ML estimates (not first-principles results):

We ran ML-r2SCAN+U on V9Sc7O24 (P1) and found that its mean atomic volume is 10.9 Å³ per atom.
When K4CrO10N2 (P1) is calculated with ML-r2SCAN, the phonon contribution to the static permittivity is 3.35.
When HfSc2LaN4 (P-3m1) is calculated with ML-r2SCAN, the position of the lowest plasmon resonance is 2.0 eV.
When AuYSeS (P3m1) is calculated with ML-r2SCAN, the maximum thickness-shear electromechanical coupling coefficient k² is 4.8 %.
When Pt2Ni3Si2 (C2/m) is calculated with ML-r2SCAN, the elastic tensor component C11 is 297 GPa.
When ZnAu5Tl (P4/mmm) is calculated with ML-r2SCAN, the elastic tensor component C12 is 96 GPa.
When Bi2SiSe4 (C2/m) is calculated with ML-r2SCAN+rVV10, the free-carrier plasma energy without interband screening is 1.36 eV.
When a (20-1)-oriented surface of Ca2SSi2 (C2/m) is calculated with ML-r2SCAN, the mean tensile surface stress (τ11 + τ22)/2 is 0.73 N/m.